formula & space group & functional & total (electronic + ionic) dielectric constant \\
\hline
HfCaON$_{2}$H$_{4}$Cl$_{2}$ & P$\bar{1}$ & ML-r2SCAN and r2SCAN+rVV10 & 7.5 \\
Mn$_{8}$Bi$_{3}$LaO$_{20}$ & Pm & ML-r2SCAN+U and HSE06 & 26.5 \\